At the ML-r2SCAN+rVV10 level, C31H41ClCuN5O (P1, triclinic) shows a lead of parallel spins over the best other order of -2 meV per magnetic atom.

At the ML-r2SCAN level, Mg24FeRu5O36 (P-3) shows a lead of parallel spins over the best other order of -4 meV per magnetic atom.

At the ML-r2SCAN level, Co2 Cu1 P2 (I4/mmm, tetragonal) shows a lead of parallel spins over the best other order of -1 meV per magnetic atom.

According to ML-r2SCAN, La2 Mn2 Na2 O10 Ru1 (I4/mmm, tetragonal) has a lead of parallel spins over the best other order of -45 meV per magnetic atom.

At the ML-r2SCAN level, Ca3 P4 Ru2 (C2/m, monoclinic) shows a lead of parallel spins over the best other order of -3 meV per magnetic atom.

At the ML-r2SCAN+rVV10 level, Co15 La7 Si17 Th2 (I4/mmm, tetragonal) shows a lead of parallel spins over the best other order of -2 meV per magnetic atom.

At the ML-PBEsol level, As4 Co3 Mn1 Ti4 (R-3m, rhombohedral) shows a lead of parallel spins over the best other order of 1 meV per magnetic atom.

According to ML-PBEsol, Mn1 Pd4 S1 (Cmmm, orthorhombic) has a lead of parallel spins over the best other order of -24 meV per magnetic atom.